Estimated by a model fitted to DFT

ML-predicted r2SCAN+rVV10 predicts that NiB (010) [Cmcm]/Ga (111) [Cmce] has a work of separation of 2.21 J/m².
ML-predicted r2SCAN+rVV10 gives ZrSiSe (001) [P4/nmm]/NbB (001) [Cmcm] a work of separation of 1.39 J/m².
ML-predicted r2SCAN+rVV10 predicts that Sr$_{4}$As$_{2}$O (001) [I4/mmm]/AlF$_{3}$ (01$\bar{1}$2) [R$\bar{3}$c] has a work of separation of 0.59 J/m².
ML-predicted r2SCAN+rVV10 gives Sr$_{3}$Ti$_{2}$O$_{7}$ (001) [I4/mmm]/XeF$_{2}$ (101) [I4/mmm] a work of separation of 0.41 J/m².
ML-predicted r2SCAN+rVV10 gives Nb$_{5}$Si$_{3}$ (101) [I4/mcm]/CaCO$_{3}$ (10$\bar{1}$1) [R$\bar{3}$c] (remark: this method failed a lab check: work of separation) a work of separation of 1.02 J/m².
ML-predicted r2SCAN+rVV10 gives Ti$_{3}$AlC (111) [Pm$\bar{3}$m]/FeNi$_{3}$ (111) [Pm$\bar{3}$m] a work of separation of 4.78 J/m².
ML-predicted r2SCAN+rVV10 gives a Mg (0001) coating on Li$_{3}$PO$_{4}$ (110) (lithiophosphate structure) (remark: this method failed a lab check: a work of adhesion's change between two substrates) a work of separation of 0.39 J/m².
ML-predicted r2SCAN+rVV10 predicts that Co (10$\bar{1}$0) [P6$_{3}$/mmc]/Cu$_{3}$Al (001) [Pmmn] has a work of separation of 4.18 J/m².
ML-predicted r2SCAN+rVV10 gives I4/mmm NbPd3(001) on I-42m Cu2ZnGeSe4(101) (remark: this method failed a lab check: work of separation) a work of separation of 2.68 J/m².
ML-predicted r2SCAN+rVV10 gives In (001) [I4/mmm]/LiZn (110) [Fd$\bar{3}$m] a work of separation of 1.52 J/m².
ML-predicted r2SCAN+rVV10 predicts that BiOF (001) [P4/nmm]/Rh$_{2}$O$_{3}$ (100) [Pbcn] has a work of separation of 1.57 J/m².
ML-predicted r2SCAN+rVV10 gives InAs (110) [F$\bar{4}$3m]/SnF$_{3}$ (111) [Fm$\bar{3}$m] a work of separation of 0.31 J/m².
ML-predicted r2SCAN+rVV10 gives Pm-3m VTc(111) on Pnnm NiSb2(010) a work of separation of 3.29 J/m².
ML-predicted r2SCAN+rVV10 predicts that a Ca (111) coating on MgSiN$_{2}$ (100) (β-NaFeO2 structure) (remark: this method failed its lab check) has a work of separation of 1.98 J/m².
ML-predicted r2SCAN+rVV10 gives Re (0001) [P6$_{3}$/mmc]/Y$_{2}$BiO$_{2}$ (001) [I4/mmm] a work of separation of 2.89 J/m².
ML-predicted r2SCAN+rVV10 predicts that Ti$_{8}$C$_{5}$ (01$\bar{1}$2) [R$\bar{3}$m]/AlP (100) [F$\bar{4}$3m] (remark: this method failed a lab check: work of separation) has a work of separation of 2.46 J/m².
ML-predicted r2SCAN+rVV10 predicts that MoTe$_{2}$ (001) [P2$_{1}$/m]/YGe (111) [Cmcm] has a work of separation of 0.75 J/m².
ML-predicted r2SCAN+rVV10 gives P42/mnm V8N(100) on P4/nmm CaHCl(001) (remark: this method failed a lab check: work of separation) a work of separation of 0.62 J/m².
ML-predicted r2SCAN+rVV10 gives I4/mcm Zr2Ni(110) on Pm-3m TmTl(111) a work of separation of 3.21 J/m².
ML-predicted r2SCAN+rVV10 predicts that ZrCoBi (100) [F$\bar{4}$3m]/Ba$_{3}$In$_{2}$O$_{6}$ (001) [I4/mmm] has a work of separation of 1.52 J/m².
ML-predicted r2SCAN+rVV10 gives I4/mmm TaNi2(112) on Fm-3m GdSb(100) a work of separation of 2.86 J/m².
ML-predicted r2SCAN+rVV10 gives TiAlN$_{2}$ (001) [P4/mmm] [rock salt (100)]/PaAs$_{2}$ (001) [P4/nmm] a work of separation of 1.65 J/m².
ML-predicted r2SCAN+rVV10 gives HfN (100) [Fm$\bar{3}$m]/Ta$_{2}$GaC (0001) [P6$_{3}$/mmc] a work of separation of 3.07 J/m².
ML-predicted r2SCAN+rVV10 predicts that P63/mmc MoTe2(0001) on P63/m PrBr3(10-11) has a work of separation of 0.18 J/m².